Estimated by a model fitted to DFT

zinc (0001)/cobalt disilicide (110) (fluorite structure); ML-predicted r2SCAN+rVV10 (remark: this method has passed no lab check, and failed one on pairs that react); interface separation energy 2.07 J m-2
Fm-3m Ag(111) on R-3m SrSn2As2(0001); ML-predicted r2SCAN+rVV10; work of separation per unit area 0.98 J m-2
RbAgO (110) (I4/mmm)/GST (0001) (P3̄m1); ML-predicted r2SCAN+rVV10; work of separation per unit area 0.34 J m-2
iron (110)/BaO-terminated barium zirconate (001) (cubic perovskite structure); ML-predicted r2SCAN+rVV10 (remark: this method failed a lab check: a work of adhesion's change between two substrates); interface separation energy 1.16 J m-2
zirconium monotelluride (101̄0) (P6̄m2)/silicon nitride (101̄0) (P6₃/m); ML-predicted r2SCAN+rVV10 (remark: this method failed a lab check: work of separation); work of separation per unit area 0.62 J m-2
nickel oxide (100) (Fm3̄m)/magnesium germanium phosphide (001) (I4̄2d); ML-predicted r2SCAN+rVV10; work of separation per unit area 0.73 J m-2
beryllium oxide (101̄0) (P6₃mc)/bismuth vanadate (111̄) (C2/c); ML-predicted r2SCAN+rVV10; work of separation per unit area 0.75 J m-2
Ni₃Ge (100) (Pm3̄m)/strontium sulfide (100) (Fm3̄m); ML-predicted r2SCAN+rVV10 (remark: this method failed a lab check: work of separation); work of separation per unit area 1.45 J m-2
sodium octafluoroprotactinate(V) (110) (I4/mmm)/LiAlGe (110) (F4̄3m); ML-predicted r2SCAN+rVV10; work of separation per unit area 0.87 J m-2
potassium tetrachloroplatinate (201) (P4/mmm)/calcium orthogermanate (100) (Pnma); ML-predicted r2SCAN+rVV10; work of separation per unit area 0.49 J m-2
molybdenum diboride (011̄2) (R3̄m)/pentaniobium trisilicide (110) (I4/mcm); ML-predicted r2SCAN+rVV10; work of separation per unit area 5.04 J m-2
LaNi₂ (100) (Fd3̄m)/TiGa₃ (112) (I4/mmm); ML-predicted r2SCAN+rVV10; work of separation per unit area 2.99 J m-2
scandium (0001)/lithium aluminate (100) (γ-LiAlO2 structure); ML-predicted r2SCAN+rVV10 (remark: this method failed a lab check: a work of adhesion's change between two substrates); interface separation energy 1.04 J m-2
iron (100) (Im3̄m)/barium bismuthate (010) (C2/m); ML-predicted r2SCAN+rVV10 (remark: this method failed a lab check: work of separation); work of separation per unit area 2.47 J m-2
yttrium phosphate (100) (I4₁/amd)/As₂SO₆ (001) (P2₁2₁2); ML-predicted r2SCAN+rVV10; work of separation per unit area 0.47 J m-2
Sr₃Sn₂O₇ (100) (Cmcm)/LaCuO₂ (011̄2) (R3̄m); ML-predicted r2SCAN+rVV10; work of separation per unit area 0.89 J m-2
AlInAs₂ (001) (P4̄m2) [zincblende (100)]/lithium bromide (100) (Fm3̄m); ML-predicted r2SCAN+rVV10; work of separation per unit area 0.25 J m-2
Fm-3m LuS(100) on R-3m Bi2Te3(0001); ML-predicted r2SCAN+rVV10 (remark: this method failed a lab check: work of separation); work of separation per unit area 0.87 J m-2
platinum (111)/C-terminated tungsten carbide (0001) (tungsten carbide structure); ML-predicted r2SCAN+rVV10 (remark: this method has passed no lab check, and failed one on pairs that react); interface separation energy 4.65 J m-2
NbIr (100) (P4/mmm)/Ca₃SiO (100) (Pnma); ML-predicted r2SCAN+rVV10 (remark: this method failed a lab check: work of separation); work of separation per unit area 2.55 J m-2
dirhodium phosphide (111) (Fm3̄m)/palladium silicide (0001) (P6̄2m); ML-predicted r2SCAN+rVV10; work of separation per unit area 3.28 J m-2
cerium (001)/carbon (001) (diamond structure); ML-predicted r2SCAN+rVV10 (remark: this method failed its lab check); interface separation energy 3.81 J m-2
diplatinum silicide (101) (I4/mmm)/Ti₃Se₄ (101̄0) (P6₃/m); ML-predicted r2SCAN+rVV10; work of separation per unit area 1.7 J m-2
titanium carbide (100) (Fm3̄m)/sodium (100) (Im3̄m); ML-predicted r2SCAN+rVV10; work of separation per unit area 0.85 J m-2